| formula | space group | functional | ρ(300 K) [uOhm cm] |
|---|---|---|---|
| Ge<sub>6</sub>HfV<sub>6</sub> | No. 191 | ML-GGA-PBEsol | 50 |
| CoRhY<sub>3</sub> | No. 11 | ML-r²SCAN | 105 |
| B<sub>5</sub>BePt<sub>3</sub> | No. 148 | ML-r²SCAN | 37.1 |
| B<sub>9</sub>Hf<sub>6</sub>N<sub>2</sub>Sc<sub>6</sub> | No. 189 | ML-r²SCAN | 57 |
| Fe<sub>6</sub>LaS<sub>8</sub> | No. 225 | ML-r²SCAN | 150 |
| Sc8Zn3GaGe8 | P-3m1 | ML-GGA-PBEsol | 48 |
| Fe<sub>4</sub>Ni<sub>3</sub>Zn | No. 139 | ML-GGA-PBEsol | 5.5 |
| C<sub>4</sub>Cr<sub>5</sub>Hf<sub>3</sub>N<sub>6</sub>Zr<sub>2</sub> | No. 123 | ML-r²SCAN | 56 |
| IrLaYZn | No. 216 | ML-r²SCAN | 40.7 |
| MoPdPt | Pmmm | ML-GGA-PBEsol | 11.6 |
| CaCu5-type Pt<sub>5</sub>Sr | - | ML-r²SCAN | 17.0 |
| Ca<sub>2</sub>Ni<sub>7</sub>P<sub>3</sub>Sc | No. 119 | ML-GGA-PBEsol | 31.2 |
| AuGa<sub>4</sub>La<sub>3</sub>Th<sub>2</sub> | No. 82 | ML-r²SCAN | 149 |
| Sc4P3Se | I4/mmm | ML-r²SCAN | 15.3 |
| TiNi3 | P321 | ML-r²SCAN | 29.6 |
| MoU<sub>2</sub> | No. 69 | ML-r²SCAN | 51 |